These calculated values have been blurred a little, so none is exact

When indium on the zirconium site (In$_\text{Zr}$) in monoclinic zirconium oxide is calculated with approximate HSE06 hybrid DFT (remark: the host may rearrange around In_Zr(+1)), the (1+/0) level relative to the valence band maximum is 0.85 eV.

We ran approximate HSE06 hybrid DFT on the copper–gallium complex (Cu$_\text{Ga}$–Ga$_\text{As}$) in gallium monoarsenide (GaAs) (remark: Cu_Ga–Ga_As can rearrange into a lower defect) and found that its (0/1-) level relative to the valence band maximum is 0.72 eV.

We ran approximate HSE06 hybrid DFT on the barium–copper complex (Ba$_\text{Hf}$–Cu$_\text{i}$) in monoclinic hafnium dioxide (space group P2$_{1}$/c) and found that its (0/1-) level relative to the valence band maximum is 2.55 eV.

When nitrogen on the oxygen site (N$_\text{O}$) in α-aluminium oxide (space group R$\bar{3}$c) is calculated with approximate HSE06 hybrid DFT, the (1+/0) level relative to the valence band maximum is 0.97 eV.

When sulfur on the oxygen site (S$_\text{O}$) in β-gallia is calculated with approximate HSE06 hybrid DFT, the (2+/0) level relative to the valence band maximum is 1.8 eV.

When Sr on Hf's site next to Ti on Hf's site in HfZrO4 (space group Pc) (an ordered alloy) is calculated with approximate HSE06 hybrid DFT, the (3-/4-) level relative to the valence band maximum is 5.63 eV.

We ran approximate HSE06 hybrid DFT on the carbon–carbon complex (C$_\text{Si}$–C$_\text{Si}$) in β-carborundum and found that its (2+/1+) level relative to the valence band maximum is 0.47 eV.

We ran approximate HSE06 hybrid DFT on the niobium–yttrium complex (Nb$_\text{Ti}$–Y$_\text{Ti}$) in anatase (titanium(IV) oxide) (remark: the host may rearrange around Nb_Ti–Y_Ti(+2)) and found that its (2+/1+) level relative to the valence band maximum is 0.59 eV.

We ran approximate HSE06 hybrid DFT on Mg on Sc's site next to a vacancy of Sc in cubic Sc2O3 (space group Ia-3) and found that its (0/1-) level relative to the valence band maximum is 1.31 eV.

We ran approximate HSE06 hybrid DFT on the boron–vacancy complex (B$_\text{Si}$–V$_\text{Si}$) in zincblende SiGe (space group F$\bar{4}$3m) (chemically ordered alloy) (remark: B_Si–v_Si can rearrange into a lower defect) and found that its (0/1-) level relative to the valence band maximum is 0.4 eV.

We ran approximate HSE06 hybrid DFT on the nitrogen–tin complex (N$_\text{Si}$–Sn$_\text{Si}$) in elemental silicon (Si) and found that its (1+/0) level relative to the valence band maximum is 1.08 eV.

When the carbon–phosphorus complex (C$_\text{Ga}$–P$_\text{N}$) in gallium mononitride (GaN) is calculated with approximate HSE06 hybrid DFT (remark: C_Ga–P_N(+1) can rearrange into a lower defect; C_Ga–P_N can rearrange into a lower defect; at or just beyond a band edge in HSE06), the (1+/0) level relative to the valence band maximum is 3.69 eV.

When the fluorine–vacancy complex (F$_\text{O}$–V$_\text{Zn}$) in zinc monoxide (ZnO) is calculated with approximate HSE06 hybrid DFT, the (1+/0) level relative to the valence band maximum is 0.54 eV.

When the boron–hydrogen complex (B$_\text{Si}$–H$_\text{i}$) in β-trisilicon tetranitride is calculated with approximate HSE06 hybrid DFT, the (0/2-) level relative to the valence band maximum is 4.28 eV.

We ran approximate HSE06 hybrid DFT on a vacancy of O next to a vacancy of O in InGaZnO4 (space group P2/m) (an ordered alloy) (remark: v_O–v_O(+4) may not be converged) and found that its (4+/2+) level relative to the valence band maximum is 1.72 eV.

We ran approximate HSE06 hybrid DFT on the aluminum–fluorine complex (Al$_\text{Y}$–F$_\text{O}$) in cubic yttrium(III) oxide (space group Ia$\bar{3}$) and found that its (1+/0) level relative to the valence band maximum is 4.82 eV.

We ran approximate HSE06 hybrid DFT on the boron–vacancy complex (B$_\text{Si}$–V$_\text{O}$) in disilicon dinitride oxide (Si$_{2}$N$_{2}$O) (space group Cmc2$_{1}$) and found that its (1+/0) level relative to the valence band maximum is 2.23 eV.

When the fluorine–oxygen complex (F$_\text{O}$–O$_\text{i}$) in hexagonal lanthanum(III) oxide (space group P$\bar{3}$m1) is calculated with approximate HSE06 hybrid DFT (remark: the host may rearrange around F_O–O_i(+1); F_O–O_i(-1) has rearranged away from the named sites), the (1+/1-) level relative to the valence band maximum is 1.38 eV.

When the beryllium–vacancy complex (Be$_\text{Al}$–V$_\text{Al}$) in aluminium nitride (AlN) is calculated with approximate HSE06 hybrid DFT (remark: Be_Al–v_Al can rearrange into a lower defect), the (0/1-) level relative to the valence band maximum is 1.58 eV.

We ran approximate HSE06 hybrid DFT on B on C's site next to Si on C's site in C (space group Fd-3m) and found that its (1+/0) level relative to the valence band maximum is 1.07 eV.

We ran approximate HSE06 hybrid DFT on the nitrogen–vacancy complex (N$_\text{O}$–V$_\text{O}$) in rhombohedral perovskite lanthanum aluminum oxide (remark: N_O–v_O(+6) may not be converged; N_O–v_O(+5) may not be converged) and found that its (6+/5+) level relative to the valence band maximum is 0.11 eV.

We ran approximate HSE06 hybrid DFT on the hafnium–fluorine complex (Hf$_\text{Si}$–F$_\text{i}$) in alpha-quartz silicon(IV) oxide (remark: Hf_Si–F_i(+1) can rearrange into a lower defect; the host may rearrange around Hf_Si–F_i(0); Hf_Si–F_i can rearrange into a lower defect; the host may rearrange around Hf_Si–F_i(+1)) and found that its (1+/0) level relative to the valence band maximum is 0.55 eV.

When the oxygen–hydrogen complex (O$_\text{F}$–H$_\text{i}$) in calcium difluoride (CaF$_{2}$) (space group Fm$\bar{3}$m) is calculated with approximate HSE06 hybrid DFT, the (1+/0) level relative to the valence band maximum is 1.65 eV.

When the lanthanum–titanium complex (La$_\text{Hf}$–Ti$_\text{Hf}$) in zircon-type hafnium(IV) silicate is calculated with approximate HSE06 hybrid DFT, the (1+/0) level relative to the valence band maximum is -0.13 eV.